{"compound": "Sc5B12 (scandium boride)", "space_group": "No. 166", "method": "ML-r²SCAN", "predicted band gap E_g [eV]": 0.00}
{"compound": "Ge13Si16Te40S31 glass (at.%)", "method": "ML-r2SCAN+rVV10", "remark": "a learned potential made the glass", "elastic modulus [GPa]": 16.6}
{"compound": "amorphous SiO2/HfO2 with an oxide layer of 50% Al and 50% Y, at 3.6×10¹⁴ cations/cm²", "method": "ML-r²SCAN", "remark": "a learned potential made the glass; this method failed a lab check; the HfO2 is largely crystalline", "threshold-voltage change (ΔV_TH) [V]": -0.171}
{"compound": "Sr3Zn5In2O11 (strontium zinc indium oxide)", "space_group": "No. 216", "system": "(100) face, from the bulk band edges", "method": "ML-r²SCAN", "VBM depth below vacuum [eV]": 4.49}
{"compound": "GaInMg4Li4O9", "space_group": "No. 166", "system": "300 K", "method": "ML-r²SCAN", "isotopically pure κ_ph [W/m·K]": 8.6}
{"compound": "copper containing dissolved sulfur at 400 kelvin", "method": "ML-r²SCAN", "ΔG_seg at grain boundaries [eV]": -1.04}
{"compound": "CsCuPTe2Se", "space_group": "P21/c", "system": "As on Se's site, in the growth that favours it most", "method": "ML-r2SCAN with HSE06 band edges", "remark": "further charges may be stable", "formation energy with the Fermi level at midgap [eV]": 0.90}
{"compound": "film of CoGa(110) [Pm-3m] on Hf3Si2(100) [P4/mbm], lattice match 2", "method": "ML-r2SCAN+rVV10", "remark": "this method failed a lab check", "separation work [J/m^2]": 3.50}